compound, space group, case, functional, remark, result
TiAl3 on β-Ga2O3(001), -, -, ML-r2SCAN, -, interfacial energy -1.9 J m-2
Yb3Ge5 on ZnO(10-10), -, -, ML-r2SCAN, -, interfacial energy -1.6 J m-2
lead (001)/lithium niobate (11−20) interface, -, -, ML-r2SCAN+rVV10, this method failed a lab check, work of interfacial separation per unit area 0.3 J m-2
LiPd2V, I4/mmm, -, ML-r2SCAN, -, ρ(300 K) 40 μΩ-cm
Co3CuPo4, Pccm, -, ML-r2SCAN, -, predicted electronic band gap 0.0 eV
amorphous HfTaAlYOx (Hf:Ta:Al:Y = 34:33:20:13), -, -, ML-r2SCAN+rVV10, a learned potential made the glass, formation energy per atom (E_form) -3.4 eV per atom
tin (101)–ML bismuth oxyiodide interface, -, -, ML-r2SCAN+rVV10, -, unrelaxed work of adhesion 0.3 J m-2
Sc2TiO5, Cmc2_1, absolute temperature 300 K, ML-r2SCAN+U, -, lattice contribution to thermal conductivity in the isotopically pure limit 9 W/(m K)
Ra5As4O15, P-3m1, (0001) facet, ML-r2SCAN, -, IP 4.7 eV
Fe3NiTe16Ir4, Pmna, -, ML-r2SCAN, -, heat of formation -0.2 eV per atom
ZnSnAsP, I212121, "Zn vacancy, in the growth that favours it most", ML-r2SCAN+rVV10 with HSE06 band edges, further charges may be stable, formation energy with the Fermi level at midgap 1.7 eV
film of cubic sodium fluoride (100) on rhombohedral Ca2PI (0001), -, -, ML-r2SCAN+rVV10 with HSE06 band edges, -, Ev(NaF) - Ev(Ca2PI) -2.8 eV
(SrO)0.533(SiO2)0.38(Y2O3)0.087 glass, -, -, ML-HSE06, a learned potential made the glass, predicted energy gap including band tails 5.1 eV
Pt3B2, P4/mbm, (100) facet, ML-PBEsol, -, work function φ 5.2 eV
Hf7As16Se77 glass, -, -, ML-r2SCAN+rVV10, a learned potential made the glass, density 4.6 g/cm^3
CaPd3Au2, P6/mmm, -, "ML-r2SCAN, from the Fermi surface", -, mean free-carrier plasma frequency ωpl 4.5 eV
ordered AgIn0.5Ga0.5O2, C2/m, -, ML-r2SCAN, -, effective mass of a hole (m*h) 1.5 mₑ
Al4SiO8, C2/m, Cl on O's site, ML-HSE06, further charges may be stable, ε(0/-1) − Ev 5.7 eV
InAs0.5625P0.4375/InP0.875Sb0.125 on In0.75Ga0.25As(110), -, -, ML-HSE06 with spin–orbit coupling, this method failed a lab check, Ev(InAs0.5625P0.4375) - Ev(InP0.875Sb0.125) 0.0 eV
amorphous Hf68Ge16Sr16 oxynitride with 50% N, -, -, ML-r2SCAN with HSE06's shift, a learned potential made the glass; this method failed a lab check, predicted optical band gap (Tauc) 3.3 eV
GdPuO4, I4_1/amd, -, ML-r2SCAN+U, -, effective mass of a hole (m*h) 2.7 mₑ
HfTeSe4, Cmc2_1, -, ML-r2SCAN+rVV10, -, predicted electronic band gap 0.7 eV
K7Na2In7Se8O8, P2_1/c, -, ML-r2SCAN, -, heat of formation -1.4 eV per atom
Y3Pt4Ge4, Immm, -, ML-r2SCAN, -, plasma frequency ωp 3.5 eV
Sr6Ag3AsS13, P213, -, ML-r2SCAN and r2SCAN+rVV10, -, optical permittivity ε_opt 5.3
(Al2O3)0.211(TiO2)0.34(HfO2)0.299(Y2O3)0.15 glass, -, -, ML-r2SCAN+rVV10, a learned potential made the glass, density 5.5 g/cm^3
Ni3Si, P63/mmc, (10-10) surface, ML-r2SCAN, -, COOH adsorption energy using the regularized-restored SCAN (r²SCAN) functional -1.3 eV
Ca0.5Pb0.5Hf0.5Ti0.5O3/BiSc0.5Lu0.5O3 on Ba0.5Pb0.5TiO3(001), -, -, an ML model of a dielectric-dependent hybrid with spin–orbit coupling, this method failed a lab check, Ec(BiSc0.5Lu0.5O3) - Ec(Ca0.5Pb0.5Hf0.5Ti0.5O3) 0.2 eV
W15NiN8, C222_1, -, ML-r2SCAN, -, shear modulus μ 184 GPa
K2LiAgGe4O10, C2, -, ML-r2SCAN, -, static dielectric constant 8
Ta6TcN4, I4/mmm, -, ML-r2SCAN, -, ħω_p (r²SCAN) 5.2 eV
stack of two Na2Pt(SH)6 monolayers, -, -, ML-r2SCAN+rVV10, this method failed a lab check, separation work 0.31 J m-2